# Output of a DFT surrogate for real and hypothetical materials (not calculations)

When trigonal GeAg2SiSe4 (P3_121) is calculated with an ML model of an optimally tuned hybrid with spin-orbit coupling, the estimated band gap is 2.03 eV.
We ran ML-r²SCAN+rVV10 with HSE06 band edges on R-3m TlBiTe2(10-11) on P63/mmc WSe2(0001) and found that its valence offset (film less substrate) is 0.40 eV.
We ran an ML model of a dielectric-dependent hybrid+SOC on BiAlO3/NaSb0.5Ta0.5O3, coherently strained to (001)-oriented NaTaO3 (remark: this method failed a lab check) and found that its hole barrier from the first layer into the second is 1.33 eV.
We ran ML-r²SCAN with HSE06 band edges on a magnesium-for-yttrium substitution in monoclinic YSrF5 (C2/c) (optimal growth conditions for forming the defect) (remark: further charges may be stable) and found that its formation energy with Fermi level in mid gap is -0.81 eV.
We ran ML-DD-RSH-CAM with spin-orbit coupling on LaYGa2O6 (R3) and found that its estimated band gap is 6.56 eV.
We ran ML-DFT (r2SCAN) on monoclinic GdRbCs2F6 (P2_1/c) (T/K = 300) and found that its isotopically pure lattice thermal conductivity is 0.53 W/(m K).
When a (101)-oriented tetragonal AgZn2Ca surface (I4/mmm) is calculated with ML-DFT (PBEsol), the surface energy is 0.74 J/m2.
When orthorhombic BeCaBaSe3 (Pnma) is calculated with ML-r²SCAN+rVV10, the bulk modulus is 47.5 GPa.
When Cu(111) on TiO2(101) (rutile structure) is calculated with ML-r²SCAN+rVV10 with HSE06 band edges, the electron barrier is 0.42 eV.
We ran ML-DFT (r2SCAN) on hexagonal CrBaN2 (P6_3/mmc) and found that its shear modulus is 54 GPa.
When SiLaOxNy glass (Si:La = 55:45, O:N = 75:25) is calculated with ML-r²SCAN+rVV10 (remark: a learned potential made the glass), the formation energy is -2.88 eV/atom.
When LaIr4Ge3P9 (P2/m) is calculated with ML-r²SCANh, the estimated band gap is 0.57 eV.
When interstitial phosphorus in tetragonal SnCdP2 (I-42d) is calculated with ML-r²SCAN+rVV10 with HSE06 band edges (remark: further charges may be stable), the transition level above valence band (0/-1) is 1.11 eV.
When Sr/Li site exchange in orthorhombic IrSr2LiO6 (Cmc2_1) (charge: 0) is calculated with ML-DFT (r2SCAN), the energy to exchange two nearby atoms is 1.70 eV.
When non-crystalline Fe72P17Zr11 is calculated with ML-DFT (r2SCAN) (remark: a learned potential made the glass; the modulus is about 15% above a fully relaxed glass's), the Young's modulus is 139 GPa.
When Mg14ZnGa (P-6m2) is calculated with ML-DFT (r2SCAN), the bulk modulus is 43.1 GPa.